Machine-learning estimates, not calculations

| Formula | Method | Remark | Work of separation [J/m²] |
|---|---|---|---|
| Ba$_{2}$Nb$_{5}$O$_{9}$(001)/rhombohedral InSe(0001) | ML-estimated r2SCAN+rVV10 | this method failed a lab check: work of separation | 0.84 |
| Ir$_{2}$P(111)/ScPt(110) | ML-estimated r2SCAN+rVV10 | - | 3.47 |
| CoSn(0001)/NbRu(101) | ML-estimated r2SCAN+rVV10 | - | 4.72 |
| FeRh(110)/Pt$_{2}$Ge$_{3}$(100) | ML-estimated r2SCAN+rVV10 | - | 2.9 |
| Ti$_{2}$AlN(0001)/BeO(10$\bar{1}$0) | ML-estimated r2SCAN+rVV10 | this method failed a lab check: work of separation | 1.64 |
| Al$_{5}$C$_{3}$N(0001)/SiO$_{2}$(101) (I$\bar{4}$2d) | ML-estimated r2SCAN+rVV10 | - | 1.49 |
| Pt$_{2}$Si(112)/Ir(111) | ML-estimated r2SCAN+rVV10 | - | 3.81 |
| Fm-3m DyH2(110) on Pmmn Cu3Al(100) | ML-estimated r2SCAN+rVV10 | - | 1.85 |
| CoB(110)/PdSe$_{2}$(001) | ML-estimated r2SCAN+rVV10 | this method failed a lab check: work of separation | 1.57 |
| Pd$_{3}$B(010)/Mo$_{5}$Ge$_{3}$(101) | ML-estimated r2SCAN+rVV10 | - | 3.52 |
| P63/mmc NiSb(10-10) on Pm-3m Ti3InN(111) | ML-estimated r2SCAN+rVV10 | - | 2.39 |
| PtSn(10$\bar{1}$0)/HfS$_{2}$(0001) | ML-estimated r2SCAN+rVV10 | this method failed a lab check: work of separation | 0.44 |
| Tm(0001)/Ir$_{2}$Si(001) | ML-estimated r2SCAN+rVV10 | - | 4.72 |
| VTc(110)/rhombohedral LaAlO$_{3}$(11$\bar{2}$0) | ML-estimated r2SCAN+rVV10 | this method failed a lab check: work of separation | 2.02 |
| Ti$_{3}$Se$_{4}$(10$\bar{1}$0)/VH$_{2}$(110) | ML-estimated r2SCAN+rVV10 | - | 1.7 |
| MgO$_{2}$H$_{2}$(0001)/K$_{2}$Pt(111) | ML-estimated r2SCAN+rVV10 | - | 0.62 |
| Hf(0001)/AgAlS$_{2}$(101) | ML-estimated r2SCAN+rVV10 | this method failed a lab check: work of separation | 2.63 |
| Re(10$\bar{1}$0)/Pd(100) | ML-estimated r2SCAN+rVV10 | - | 5.06 |
| Al(111)/Ta$_{2}$Ni(101) | ML-estimated r2SCAN+rVV10 | - | 4.37 |
| NdGa$_{2}$(0001)/Cu$_{2}$CdSiTe$_{4}$(110) | ML-estimated r2SCAN+rVV10 | this method failed a lab check: work of separation | 1.94 |
| YB$_{2}$(11$\bar{2}$0)/ScGe$_{2}$(010) | ML-estimated r2SCAN+rVV10 | - | 2.76 |
| RbTmO$_{2}$(10$\bar{1}$4)/TlF(001) | ML-estimated r2SCAN+rVV10 | - | 0.59 |
| I4/mmm In(101) on P63/mmc PtSn(10-10) | ML-estimated r2SCAN+rVV10 | - | 1.54 |
| In(001)/CaMnO$_{3}$(010) | ML-estimated r2SCAN+rVV10 | this method failed a lab check: work of separation | 1.56 |
| Nb$_{3}$Ge(111)/CaMg$_{2}$N$_{2}$(0001) | ML-estimated r2SCAN+rVV10 | this method failed a lab check: work of separation | 2.41 |
| ZnSe(110)/InP(110) | ML-estimated r2SCAN+rVV10 | - | 1.36 |
| CoSn(10$\bar{1}$0)/CdO(100) | ML-estimated r2SCAN+rVV10 | this method failed a lab check: work of separation | 1.42 |
| ZrNi$_{3}$(10$\bar{1}$1)/Ta$_{2}$GaC(0001) | ML-estimated r2SCAN+rVV10 | - | 5.51 |
| TiSi$_{2}$(001) (Fddd)/AlPO$_{4}$(0001) | ML-estimated r2SCAN+rVV10 | this method failed a lab check: work of separation | 1.83 |
| LiTl(100)/CuCl(100) | ML-estimated r2SCAN+rVV10 | this method failed a lab check: work of separation | 1.42 |
| LuS(100)/ZrSi(111) | ML-estimated r2SCAN+rVV10 | - | 1.49 |
| PbSe(111)/BeSe(111)A | ML-estimated r2SCAN+rVV10 | - | 0.44 |